Estimates for ideal, clean interfaces

TiPtGe(100) with an YSe(100) overlayer by estimated r²SCAN+rVV10 (remark: this method failed a lab check: work of separation) => work of separation 2.06 J m⁻²
Ir4Si5(001) with a Ti3AlC(100) overlayer by estimated r²SCAN+rVV10 => work of separation 3.55 J m⁻²